| Formula | Space group | Method | Birefringence at long wavelengths |
|---|---|---|---|
| Ge2H3Br | #164 | ML-r2SCAN shifted to the HSE06 gap | 0.19 |
| CdNa2SiSe4 | #31 | ML-r2SCAN shifted to the HSE06 gap | 0.06 |
| Co2Mn2Ba3F16 | #42 | ML-r2SCAN+U shifted to the HSE06 gap | 0.08 |
| Fr3YAs2O8 | #164 | ML-r2SCAN shifted to the HSE06 gap | 0.022 |
| AgZn2Tl3Be2F12 | #164 | ML-r2SCAN shifted to the HSE06 gap | 0.0026 |
| In2BiTlI6 | #146 | ML-r2SCAN+rVV10 shifted to the HSE06 gap | 0.024 |
| Sn3Ca5PoI2Cl12 | #166 | ML-r2SCAN+rVV10 shifted to the HSE06 gap | 0.08 |
| MnNi2I4O14 | #15 | ML-r2SCAN shifted to the HSE06 gap | 0.14 |